Machine-learning estimates, not calculations

Calculations on P4/nmm TaMoN(001) on P4/nmm ThOTe(001) with ML-estimated r²SCAN+rVV10 (remark: this method failed a lab check: work of separation) yield a work of separation of 0.71 J/m².
Calculations on a film of Rh(001) on W2B(101) with ML-estimated r²SCAN+rVV10 (remark: this method has passed no lab check, and failed one on pairs that react) yield a work of separation of 6 J/m².
With ML-estimated r²SCAN+rVV10, we obtain for Pb(001) on CdF2(111) (fluorite structure) (remark: this method failed a lab check: a work of adhesion's change between two substrates) a work of separation of 0.56 J/m².
Calculations on Na(110) on Hf-ended SrHfO3(101) (orthorhombic perovskite structure) with ML-estimated r²SCAN+rVV10 (remark: this method failed a lab check: a work of adhesion's change between two substrates) yield a work of separation of 0.8 J/m².